Estimates, from a fitted model

Table. ML-estimated coefficient of thermal expansion [10⁻⁶/K].
Be0.07Cd0.93O = 10.8
Bi0.99Au0.01 = 13.7
Na8Zn2TeO9 = 22.3
Mn2H4As2O9 = 13.0
Sb0.8As7.2S8.1 (C2/c) = 26.1
Be13Sc (Fm-3c) = 9.2
HoC2I9 = 29.3
Ti6N2B = 8.2